ML estimates (not calculations)

NiSn₂Sr₈ in C2/m | ML-r2SCAN meta-GGA | bulk over shear modulus: 1.7
As₂GaSb in I4̄2d | ML-r2SCAN meta-GGA | r2SCAN gap without the coupling: 0.3 eV
CsB3O5 in P212121, at 300 K | ML-r2SCAN meta-GGA | frequency below which heat is carried (50%): 118 cm-1
Sr2EuMoF6 in P21/c | ML-PBEsol+U | total infrared intensity: 2454 km/mol
Mn3Bi2S in C2/m | ML-r2SCAN+rVV10 | cohesive energy with spin-orbit coupling: 3.1 eV/atom
TiV₂W in Fm3̄m | ML-r2SCAN meta-GGA | interband ε2 (1.5 eV): 21
B₁₀Br₂CdCl₄H₁₀ in C2/c | ML-r2SCAN+rVV10 shifted to the HSE06 gap | Abbe number: 36
CrNb₂Rh in P4/mmm | ML-r2SCAN meta-GGA | unscreened plasma energy of free electrons: 5.0 eV
HfOsSn in I4mm | ML-r2SCAN meta-GGA | reflectance (550 nm): 48 %
Sc3Ta6Nb10V5 in R3 | ML-r2SCAN meta-GGA | least unscreened plasma energy over polarisations: 2.3 eV
Li2Ti4O9 in C2/m | ML-r2SCAN shifted to the HSE06 gap | efficiency of an ideal solar cell 0.5 μm thick by direct absorption: 0 %
Hf5AlPb2 in I4/mcm | ML-r2SCAN meta-GGA | interband ε2 (2 eV): 16